Surrogate-model predictions for possibly hypothetical materials (not calculations):

When BaO-Bi$_2$O$_3$ glass (molar ratio 73.4:26.6) is calculated with ML-r²SCAN+rVV10 (remark: a learned potential made the glass), the mass per unit volume is 6.49 g/cm3.

We ran ML-r²SCAN+rVV10 on amorphous Al39Ga37Hf24 oxide (remark: a learned potential made the glass) and found that its mass per unit volume is 5.72 g/cm3.

When amorphous Zr42Y26Lu19Ti13 oxide is calculated with ML-r²SCAN+rVV10 (remark: a learned potential made the glass), the mass per unit volume is 5.96 g/cm3.

We ran ML-r²SCAN+rVV10 on Al$_2$O$_3$-La$_2$O$_3$ glass (44 mol% La$_2$O$_3$, balance Al$_2$O$_3$) (remark: a learned potential made the glass) and found that its mass per unit volume is 4.78 g/cm3.

When amorphous Al85Zr15 oxynitride with 41% N is calculated with ML-r²SCAN+rVV10 (remark: a learned potential made the glass), the mass per unit volume is 3.57 g/cm3.

When glassy Al$_{89}$Nb$_{11}$ is calculated with ML-r²SCAN (remark: a learned potential made the glass), the mass per unit volume is 3.90 g/cm3.

When amorphous Fe53Si36Y11 oxide is calculated with ML-r²SCAN+rVV10 (remark: a learned potential made the glass), the mass per unit volume is 3.92 g/cm3.

When amorphous Si67Ba28La5 oxide is calculated with ML-r²SCAN+rVV10 (remark: a learned potential made the glass), the mass per unit volume is 3.64 g/cm3.

When HfO$_2$-Nb$_2$O$_5$-Al$_2$O$_3$-PbO glass (molar ratio 54.3:16.6:15.9:13.2) is calculated with ML-r²SCAN+rVV10 (remark: a learned potential made the glass), the mass per unit volume is 6.77 g/cm3.

We ran ML-r²SCAN+rVV10 on Nb$_2$O$_5$-SiO$_2$ glass (molar ratio 92.3:7.7) (remark: a learned potential made the glass) and found that its mass per unit volume is 4.03 g/cm3.

When glassy Zr$_{76}$Hf$_{14}$Si$_{10}$ is calculated with ML-r²SCAN (remark: a learned potential made the glass), the mass per unit volume is 7.32 g/cm3.

When BaO-HfO$_2$-TiO$_2$ glass (molar ratio 48:47:5) is calculated with ML-r²SCAN+rVV10 (remark: a learned potential made the glass), the mass per unit volume is 6.79 g/cm3.

When glassy Fe$_{63}$B$_{37}$ is calculated with ML-r²SCAN (remark: a learned potential made the glass), the mass per unit volume is 7.01 g/cm3.

When Zr$_{0.57}$Hf$_{0.27}$Al$_{0.1}$Si$_{0.06}$O$_{0.88}$N$_{0.72}$ glass is calculated with ML-r²SCAN+rVV10 (remark: a learned potential made the glass), the mass per unit volume is 6.52 g/cm3.

We ran ML-r²SCAN+rVV10 on amorphous Hf65Y25Ti10 oxide (remark: a learned potential made the glass) and found that its mass per unit volume is 7.97 g/cm3.

When amorphous La68Y23C9 oxide is calculated with ML-r²SCAN+rVV10 (remark: a learned potential made the glass), the mass per unit volume is 5.87 g/cm3.